ML-HSE gives CaBiVO5 (No. 61) a high-frequency dielectric constant of 3.94.
ML-r²SCAN gives the (0001) surface plane of Na3LaP2 (No. 164) an ionization potential (IP) of 2.51 eV.
ML-r²SCAN predicts that NaGaGeO4 (No. 62) has an electron effective mass of 0.35 mₑ.
ML-HSE predicts that the (110) surface of Sm2BeGa2O7 (P-421m) (from the bulk band edges) (remark: 4f levels left out) has an ionization potential (IP) of 6.97 eV.
ML-r²SCAN predicts that the (10-11) surface of KY2F7 (R-3m) has an ionization potential (IP) of 8.57 eV.
ML-r²SCAN predicts that the vanadium–nickel anti-site defect pair in Ni3V4 (No. 230) (charge: 0) has a close anti-site pair energy of 0.57 eV.
ML-r²SCAN gives LiCeB10 (No. 113) a plasma frequency of 1.60 eV.
ML-r2SCAN+rVV10 with HSE06 band edges predicts that the tetragonal Ba4As2O(101)/cubic CaSe(100) interface has a VBO (Ba4As2O relative to CaSe) of 1.38 eV.
ML-r2SCAN+rVV10 gives melt-quenched amorphous Hf–Y–La–Ta–O (12.9 at.% Hf, 12.2 at.% Y, 10.7 at.% La, 1.1 at.% Ta and 63 at.% O) (remark: a learned potential made the glass) a mass density (ρ) of 7.05 g/cm3.
ML-r²SCAN predicts that amorphous Al91P9 oxide (remark: a learned potential made the glass) has a total dielectric constant (electronic + ionic) of 7.8.
ML-r²SCAN gives the (102) surface of Pu4Ta4Te2Se (Fddd) a γ_surf of 1.05 J/m².
ML-r2SCAN+rVV10 with HSE06 band edges predicts that a S-on-Cu antisite in Cu3AlGeS5 (No. 1) (growth conditions most conducive to defect formation) (remark: further charges may be stable) has a ΔH_f (E_F = E_VBM + E_g/2) of 2.51 eV.
ML-GGA-PBEsol gives Mg2AlGe2P5 (C2221) a predicted band gap of 1.34 eV.
ML-r²SCAN gives LiAsSeO6 (No. 163) an average lattice thermal conductivity κ_L at 300 K without isotope scattering (Boltzmann transport equation, r2SCAN) of 11.4 W/m-K.
ML-r²SCAN gives the (010) surface plane of Mg2AuCa2 (No. 12) a γ_surf of 0.69 J/m².
ML-r2SCAN+rVV10 with HSE06 band edges gives Ta(110) on top of B-type pentoxide-structured Nb2O5(110) an electron barrier height of 0.22 eV.
ML-r2SCAN+rVV10 gives Ag(001) on top of pseudobrookite-structured Ta3N5(011) (remark: this method failed a lab check) an ideal work of separation of 1.02 J/m².
ML-r2SCAN+rVV10 gives ML MoTe2 in contact with Fe(110) an unrelaxed work of adhesion of 1.43 J/m².
ML-r²SCAN gives amorphous Hf49Al32Si19 oxide (remark: a learned potential made the glass) a total dielectric constant (electronic + ionic) of 12.2.
an ML model of a dielectric-dependent hybrid + spin-orbit coupling gives NaNbO3/Ba0.5Sr0.5Hf0.75Ti0.25O3, (001) orientation, at the in-plane lattice constant of Ba0.5Pb0.5Zr0.5Ge0.5O3 (remark: this method failed a lab check) a CBO (Ba0.5Sr0.5Hf0.75Ti0.25O3 relative to NaNbO3) of 1.12 eV.
ML-r2SCAN+U gives KCrMo2O8 (P-3m1) an effective mass (holes) of 4.4 mₑ.
ML-HSE gives Pb4SeS3 (P3m1) a predicted band gap of 0.90 eV.
ML-r2SCAN+rVV10 with HSE06 band edges predicts that cubic NaCl(100) contacted by face-centered cubic Rh(100), fit 2 (remark: this method failed a lab check) has an electron barrier height of 2.29 eV.
ML-r²SCAN gives the (102) surface of Sc6CuW2O13Cl5 (P-1) a Cl adsorption energy (r2SCAN) of -0.88 eV.
ML-r2SCAN and HSE06 gives SrCaFeN2 (No. 12) a high-frequency dielectric constant of 6.02.
ML-r2SCAN+rVV10 predicts that amorphous La68Y18Hf14 oxide (remark: a learned potential made the glass) has a ΔE_form of -3.72 eV per atom.
ML-r²SCAN gives Sn5NbPt2Zn2 (No. 63) a predicted band gap of 0.00 eV.
ML-HSE06 + spin-orbit coupling gives GaAs1−xSbx (x = 0.75)/InxAl1−xAs (x = 0.75), (001) orientation, at the in-plane lattice constant of In0.375Al0.625As (remark: this method failed a lab check) a VBO (GaAs0.25Sb0.75 relative to In0.75Al0.25As) of 0.73 eV.
ML-r²SCAN gives Zr3Au in contact with GaAs(110) an areal energy density of the interface of -0.46 J/m².
ML-HSE gives PdPtF6 (No. 148) a high-frequency dielectric constant of 3.31.
ML-r2SCAN+rVV10 gives C9H14SrBr3O3S (No. 2) a shear elastic modulus of 6.2 GPa.
ML-r2SCAN+D3 gives melt-quenched amorphous SiSeS (atomic ratio Si:Se:S = 18:16:66) (remark: a learned potential made the glass) an energy of formation per atom of -0.27 eV per atom.